Estimates, from a fitted model

Columns: ML-estimated elastic constant C11 [GPa]; ML-estimated volume per atom [Å³]; ML-estimated highest optical phonon frequency [cm⁻¹]; ML-estimated total thermal conductivity [W/(m K)]
Al0.92MnP0.08Cu2: 138 13.1 297 42.3
I4/mcm CaMgF4: 133 12.4 503 4.81
CsF3Zn: 81 17.1 415 2.01
Mn2.43Fe0.47Ca0.12Al1.881Ga0.099Si3O12: 305 9.8 1009 4.12
Rb2NaBiCl6 (rubidium sodium bismuth chloride): 34.9 31 261 0.51
Pd-Zn compound Pd0.95Zn0.05: 234 14.9 219 58
CeOs2Ga2: 201 18.0 269 7.9
MoRuCo: 415 13.2 285 22.1
iridium tetraiodide: 37.6 35 186 1.34
K2SI6: 19.2 39 265 0.61
BiBa3Se4Cl: 70 32 219 0.56
LaTbV2O8 (lanthanum terbium vanadium oxide): 198 14.1 892 5.3
CuMn3Nb4O20Sr6: 232 12.7 810 1.99
Ca3ZnSb2O9: 237 12.1 758 2.56
Mg-Al compound MgAl: 80 19.6 298 124
NaPr3Mg3Ga3: 82 25 261 1.31